These calculated values have been blurred a little, so none is exact

hafnium(IV) oxide (No. 29), Mg<sub>Hf</sub>
functional: approximate HSE06
remark: the host may rearrange around Mg_Hf(0)
transition level ε(0/2−) measured from the VBM: 1.52 eV